These calculated values have been blurred a little, so none is exact.

The approximate HSE06 result for the Em (3D) of migration of the ruthenium interstitial in diamond-cubic germanium (charge state 0, unpaired electrons: 2) is about 0.94 eV.
Approximate HSE06 puts the Em (3D) for migration of the boron interstitial in ordered zincblende Si₀.₅Ge₀.₅ (charge state +1) at about 0.52 eV.
For migration of the phosphorus interstitial in ordered ferroelectric Hf₀.₅Zr₀.₅O₂ (charge state -1), the approximate r²SCAN migration energy along [0 0 1] is 0.86 eV.
The approximate HSE06 data give the Em (3D) for H migration by the interstitial mechanism in InP (F-43m, zinc-blende, charge +1) as 1.41 eV.
For the Em (3D) of vacancy-assisted diffusion of substitutional copper on molybdenum sites in bcc molybdenum, approximate r²SCAN yields about 2.1 eV.
Within approximate r²SCAN, the Em (3D) for Si migration by the interstitial mechanism in Y3Al5O12 (Ia-3d, garnet, charge +4) comes to 2.29 eV.
Density functional theory with approximate HSE06 puts the migration energy along [0 0 1] for C migration by the interstitial mechanism in ZrSiO4 (I41/amd, zircon-type, charge +4) at 1.6 eV.
The entry for migration of the nitrogen interstitial in 4H-silicon carbide (charge state -1) records the approximate HSE06 (0 0 1) in-plane migration barrier as about 2.65 eV.
The Em (3D) for migration of the manganese interstitial in rhombohedral lanthanum aluminate (charge state +2, unpaired electrons: 3), according to approximate r²SCAN, is about 2.3 eV.
The migration energy along [1 0 0] obtained with approximate HSE06 for In migration by the interstitial mechanism in HfZrO4 (Pc, ordered ferroelectric, charge +1) is about 1.37 eV.
As for migration of the hafnium interstitial in zincblende boron nitride (charge state +2), the Em (3D) with approximate r²SCAN comes out at about 4.3 eV.
Based on approximate HSE06, the migration energy along [0 0 1] for Ti migration by the vacancy mechanism in SnO2 (P42/mnm, rutile, on Sn's site, paired with a vacancy of Sn, charge -4) is estimated at 3.6 eV.
For migration of the sulfur interstitial in α-quartz germanium dioxide (charge state +2), approximate r²SCAN gives the Em (3D) as about 1.3 eV.
Density functional theory with approximate HSE06 puts the Em (3D) for vacancy-assisted diffusion of substitutional chlorine on tellurium sites in zincblende zinc telluride (charge state +3) (remark: The guest and the vacancy have formal charges of one sign, so they may repel, and be kept together only by the definition; The lowest form's or the saddle's largest moves, in the smaller cell and then in HSE06, add up to over 0.8 Å, so HSE06's value is less sure) at about 1.2 eV.
Here the Em (3D) for vacancy-assisted diffusion of substitutional oxygen on nitrogen sites in zincblende boron nitride (charge state +2) (remark: The guest and the vacancy have formal charges of one sign, so they may repel, and be kept together only by the definition) is given by approximate r²SCAN as about 7.39 eV.
